ML estimates for possibly hypothetical materials.

When a-Al$_{0.5}$Ba$_{0.5}$O$_{1.07}$N$_{0.12}$ on top of SiGe$_3$ is calculated with ML-r2SCAN with hybrid band edges (remark: a learned potential made the glass; this method failed a lab check), the conduction band offset ΔE$_c$ (positive if lower in SiGe$_3$) is 1.95 eV.